These calculated values have been blurred a little, so none is exact

A complex of aluminum at a hafnium site and interstitial hydrogen in polar orthorhombic HfO2 (Pca21) was studied in approximate HSE06, where its 0/-2 level, VBM-referenced equals 4.26 eV.